Estimates from a network trained on simulations for known or invented materials.

compound & symmetry & case & theory & remark & result \\
\hline
C$_{20}$H$_{18}$FeO(10$\bar{1}$) surface & P2$_{1}$ & from the bulk band edges & ML-HSE & - & ionisation energy 5.37 eV \\
Li$_{2}$La$_{2}$Ge$_{3}$(011) surface & Cmcm & - & ML-BEEF-vdW, on RPBE's structures & - & ΔE$_{ads}$ of O* (DFT, BEEF-vdW) -1.99 eV \\
crystalline TcAl/amorphous ZrO$_{2}$ & - & - & ML-r²SCAN & a learned potential made the glass & unrelaxed W$_{sep}$ 2.48 J m-2 \\
MnCo$_{2}$Ga$_{3}$ & P$\bar{3}$m1 & - & ML-r²SCAN & - & bulk modulus 136 GPa \\
junction between AlGaAs (Al content 25%) and Al$_{0.0625}$Ga$_{0.9375}$P$_{0.6875}$Sb$_{0.3125}$, (110) orientation, at the in-plane lattice constant of GaAs & - & - & ML-HSE06 + spin-orbit coupling & this method failed a lab check & CBO (second layer relative to the first layer) 0.13 eV \\
amorphous Fe75Hf14Y11 oxide & - & - & ML-r²SCAN+rVV10 & a learned potential made the glass & gravimetric density 6.08 g/cm³ \\
junction between LaSc$_{0.25}$In$_{0.75}$O$_{3}$ and Ba$_{0.5}$Ca$_{0.5}$TiO$_{3}$, (001) orientation, at the in-plane lattice constant of Ca$_{0.5}$Pb$_{0.5}$Zr$_{0.5}$Ge$_{0.5}$O$_{3}$ & - & - & an ML model of a dielectric-dependent hybrid + spin-orbit coupling & this method failed a lab check & VBO (first layer relative to the second layer) 0.00 eV \\
I4/mmm TiH2(112) on Fd-3m Ge(100) & - & - & ML-r²SCAN+rVV10 & this method failed a lab check & interface separation energy 1.93 J m-2 \\